Surrogate-model predictions

## α-quartz germanium dioxide [P3121], nearest-neighbor As(O)–Fe(Ge) pair
ML-estimated hybrid DFT (HSE06) results
remark: shallow levels aren't counted
(-/2-) level's depth below the conduction band minimum: 0.49 eV

## β-gallium oxide, nearest-neighbor P(O)–Mn(i) pair
estimated hybrid DFT (HSE06) results
remark: shallow levels aren't counted
(2+/+) level's depth below the conduction band minimum: 1.95 eV

## 4H-SiC [P63mc], Mg on Si's site next to interstitial Cl
ML-estimated hybrid DFT (HSE06) results
remark: shallow levels aren't counted
(0/-) level's depth below the conduction band minimum: 2.26 eV